A fitted model's guesses for real and hypothetical materials (not simulated directly)

When Ba3CaAs4O12 (space group Pm) is calculated with ML-r2SCAN, the sum of IR intensities is 12645 km/mol. We ran ML-r2SCAN on Zr3Zn2Cr3CoPt3 (space group P4/mmm) and found that its Young's modulus E is 170 GPa.